Estimates for ideal, clean interfaces

| Formula | Theory | Remark | Work per unit area to separate the interface into two free surfaces [J/m^2] |
|---|---|---|---|
| cubic ScPd3(110)/orthorhombic YScO3(100) interface | ML-predicted r²SCAN+rVV10 | this method failed a lab check: work of separation | 2.08 |